Approximate values from a learned model for real and hypothetical materials (not simulated directly):

ML-r²SCAN+rVV10 shifted to the HSE06 gap predicts that C10H11ClCoN4O (P-1) has an optical absorption edge at 1 μm⁻¹ (direct transitions only) of 3.75 eV.